Estimates, from a fitted model

RT ML-estimated second-order elastic constant C12 of Mn0.91Pt3.09: 140 gigapascals